Estimated by a model fitted to DFT

cubic ThTe(110)/cubic NdPt2(110) by ML-estimated r²SCAN+rVV10 => work per unit area to separate the interface into two free surfaces 2.93 J/m²
rhombohedral Ag3AsSe3(11-20)/hexagonal WSe2(0001) by ML-estimated r²SCAN+rVV10 => work per unit area to separate the interface into two free surfaces 0.3 J/m²
W(100) [Im-3m]/hexagonal Ta2GaC(0001) by ML-estimated r²SCAN+rVV10 => work per unit area to separate the interface into two free surfaces 5.62 J/m²
Ir(001) on SrF2(110) (fluorite structure) by ML-estimated r²SCAN+rVV10 (remark: this method failed a lab check: a work of adhesion's change between two substrates) => reversible work per unit area to separate the interface into two free surfaces 0.58 J/m²